Estimated by a model fitted to DFT

Crystal	Symmetry	System	Functional	Result
monoclinic HfO2	-	arsenic replacing an oxygen atom next to cadmium replacing a hafnium atom	surrogate HSE06	binding energy (positive if they attract) (Fermi level at the host's own trapped hole's level) 1.56 eV
4H-SiC	P63mc	1NN complex of a single C interstitial with one Co atom in an interstitial position	estimated HSE06	complex binding energy for total charge -1 2.49 eV